Within ML-r2SCAN+U, ZnMnSnO4 (Imma) is found to have a distance to the next valence band of its spin of 0.035 eV. Within ML-r2SCAN+rVV10, Ba2AsNpS6 (C2/m) is found to have a distance to the next valence band of its spin of 0.119 eV. Within ML-DFT (r2SCAN), ZnCu3O4 (Pm-3n) is found to have a distance to the next valence band of its spin of 0.010 eV. Within ML-r2SCAN+U, LiNiCoF6 (C2/c) is found to have a distance to the next valence band of its spin of 0.003 eV. C13H13CuF3O3 (P21) was studied in ML-r2SCAN+rVV10, where its distance to the next valence band of its spin equals 0.016 eV. Within ML-r2SCAN+rVV10, CuBrF (P-1) is found to have a distance to the next valence band of its spin of 0.074 eV. Within ML-r2SCAN+U, BaLaV2S6 (Pm) is found to have a distance to the next valence band of its spin of 0.051 eV. Within ML-r2SCAN+U, CrMoF6 (R-3) is found to have a distance to the next valence band of its spin of 0.012 eV. Sn5Mn3O12F (P63/m) was studied in ML-r2SCAN+U, where its distance to the next valence band of its spin equals 0.001 eV. Within ML-r2SCAN+U, MgMnFe4O8 (F-43m) is found to have a distance to the next valence band of its spin of 0.010 eV. Within ML-r2SCAN+rVV10, KAgUTe3 (Cmcm) is found to have a distance to the next valence band of its spin of 0.019 eV. MgNiPdF6 (P42nm) was studied in ML-r2SCAN+U, where its distance to the next valence band of its spin equals 0.002 eV. C12H16FeBr2O8 (P-1) was studied in ML-r2SCAN+rVV10, where its distance to the next valence band of its spin equals 1.139 eV. Within ML-r2SCAN+rVV10, KLuFeSe3 (R-3) is found to have a distance to the next valence band of its spin of 0.265 eV. SrMn(AsO4)2 (C2/m) was studied in ML-r2SCAN+U, where its distance to the next valence band of its spin equals 0.120 eV. HgFe(SON)4 (I-4) was studied in ML-DFT (r2SCAN), where its distance to the next valence band of its spin equals 1.040 eV.